Predictions of a model fitted to DFT (not first-principles results):

ML-DFT-r2SCAN run on non-crystalline Zr₆₆Ta₂₄C₁₀ (at.%) (remark: a learned potential made the glass; the modulus is about 15% above a fully relaxed glass's) finished: Young's modulus of elasticity = 87 GPa
ML-DFT-r2SCAN run on ScNi₂/H-terminated diamond(111) metal-semiconductor junction finished: interfacial energy σ = 0.78 J/m²
ML-r2SCAN+rVV10 run on HfSc₃Rb₃S₈ (R-3m, No. 166) finished: average electron effective mass = 0.71 mₑ
ML-r2SCAN+rVV10 run on YF₃(010) [Pnma]/PbTiO₃(210) [P4mm] interface, lattice match 3 (remark: this method failed a lab check) finished: work of interfacial separation = 1.02 J/m²
ML-DFT-r2SCAN run on GaOsLa₂O₈ (P-1, No. 2) finished: estimated bandgap energy = 0.34 eV
ML-r2SCAN with HSE06 band edges run on LiSi₂P₃ (Cc, No. 9), Si_P, under the most favorable growth conditions for the defect (remark: further charges may be stable) finished: formation energy ΔEf with the Fermi level at the center of the bandgap = 1.30 eV
ML-DFT-r2SCAN run on HgC₈F₁₅ (P-1, No. 2) finished: effective mass (holes) = 7.9 mₑ
ML-DFT-r2SCAN run on CrSrO₂ (P4/mmm, No. 123) finished: high-frequency dielectric constant ε∞ = 5.12
ML-RPBE run on Ga₂Mo₃C (P4₁32, No. 213), (110) surface plane finished: carbon adsorption energy calculated with the RPBE functional = 1.90 eV
ML-r2SCAN+rVV10 run on P63mc AlN(11-20) on P42/mnm IrO2(110) (remark: this method failed a lab check) finished: work of interfacial separation = 2.44 J/m²
ML-DFT-HSE06 run on amorphous Sb23Ga64Si13 (remark: a learned potential made the glass) finished: estimated energy gap excluding band tails = 1.64 eV
ML-DFT-r2SCAN run on aluminum (Al) (Fm-3m, No. 225), Si as a dilute alloying solute finished: solution enthalpy referenced to the pure solute element = 0.66 eV
ML-r2SCAN+rVV10 with HSE06 band edges run on ML PtTe₂ supported on NbC(100) (remark: this method failed a lab check) finished: Ec − EF at the interface = 0.50 eV
ML-DFT-r2SCAN run on YMg2Sc2 (P4/mmm) finished: E_f = 0.01 eV per atom
ML-DFT-r2SCAN run on amorphous SiO2/HfO2 with an oxide layer of 75% Nb and 25% Zr (remark: a learned potential made the glass; this method failed a lab check; the HfO2 is largely crystalline) finished: Vth shift = -0.163 V
ML-r2SCAN+rVV10 run on C₅H₅KBrF₄N (C2/c, No. 15) finished: estimated bandgap energy = 4.61 eV
ML-r2SCAN+rVV10 run on Nb₂Ta₃HfGe₄ (R3m, No. 160) finished: shear modulus = 96 GPa
ML-r2SCAN+D4 run on Al₂SeS₂ (P3m1, No. 156), (10-12) surface plane finished: surface energy γ = 0.46 J/m²
ML-DFT-r2SCAN run on non-crystalline Ni₇₄Si₂₀P₆ (at.%) (remark: a learned potential made the glass) finished: gravimetric density = 7.81 g/cm^3
an ML model of the study of adsorption in HSE06+D4 (starting from r2SCAN+rVV10's structures) run on Pt₃Ni₅ (R-3m, No. 166), (11-20) surface plane finished: E_ads(S) from HSE06+D4 = -2.21 eV
ML-DFT-HSE06 run on InCd4O(BO3)3 (C2/c), (20-1) surface, from the bulk band edges finished: ionisation energy = 7.47 eV
ML-r2SCAN+rVV10 run on BaCdSe2 (Pnma) (remark: without LO-TO splitting) finished: maximum zone-center phonon frequency (no LO-TO splitting) = 217 cm-1
ML-r2SCAN with HSE06 band edges run on AgCu₂GaBa₃Te₆Se₄ (I-42m, No. 121), N_Se, under the most favorable growth conditions for the defect (remark: further charges may be stable) finished: formation energy ΔEf with the Fermi level at the center of the bandgap = 3.34 eV
ML-r2SCAN+rVV10 run on amorphous Si16S84 (remark: a learned potential made the glass) finished: E_form = -0.26 eV per atom